Source of all values: a machine-learned model estimating the named method's output, not calculations or measurements. Some random noise has been added.

Question: For Na on the C sublattice next to one W atom in place of a host C atom in C (Fd-3m), what is the binding energy (neutral pair relative to its separate neutral parts, positive if bound) in estimated HSE06? Answer: about 4.18 eV.
The value we adopt for the estimated HSE06 pair binding energy (energy of the isolated neutral defects minus that of the neutral pair) of interstitial Fe directly beside an interstitial Cu atom in β-Ga2O3 is -0.6 eV.
The entry for the first-neighbour pair formed by an extra Zn atom between lattice sites and interstitial Hf in 3C-SiC records the estimated HSE06 association energy (energy released on pairing, with all species neutral) as 1.56 eV.
For HfZrO4 (Pc) with the Na interstitial sitting right next to substitutional F on the O site, estimated HSE06 gives the binding energy (separated minus paired, all defects neutral) as about 0.3 eV.
Evaluating the pair binding energy (neutral charge states, negative if unbound) for the Co interstitial adjacent to a single N vacancy in GaN with estimated HSE06 gives 3.32 eV.
Estimated HSE06 puts the binding energy (cost of moving the two defects far apart, all species neutral) for interstitial Hf captured by a single O vacancy in fluorite CeO2 at 1.21 eV.
Estimated HSE06 predicts the complex binding energy (sum of the two neutral formation energies minus that of the neutral pair) for a single P vacancy in InP (F-43m) after capturing Au at an interstitial site to be 2.8 eV.
Q: What is the estimated HSE06 neutral-state binding energy for the nearest-neighbour pair of the Si-on-Zn substitution and Ta substituting for In in InGaZnO4 (P2/m)? A: about -1.1 eV.
Density functional theory with estimated HSE06 puts the binding energy (drop in energy from two distant neutral defects to one neutral pair) for one Pd atom in an interstitial position with substitutional Ga on the Si site as its nearest neighbour in Si2N2O (Cmc21) at 4.9 eV.
Density functional theory with estimated HSE06 puts the pair binding energy for the Ta_Sr substitutional defect adjacent to the Sr vacancy in SrTiO3 (remark: all defects neutral) at 3.5 eV.
With estimated HSE06, the binding energy (drop in energy from two distant neutral defects to one neutral pair) for a complex of the Nb-on-Al substitution and a single Cl interstitial at nearest-neighbour separation in zinc-blende AlAs is about 2.10 eV.
[estimated HSE06] The defect-defect binding energy for one B atom in place of a host Sr atom and an interstitial Zr atom side by side in SrTiO3 (I4/mcm) (remark: all defects neutral) is 3.62 eV.
Turning to Sn occupying one Si site directly beside a single Si vacancy in 4H-SiC, the estimated HSE06 binding energy (cost of moving the two defects far apart, all species neutral) amounts to 0.1 eV.
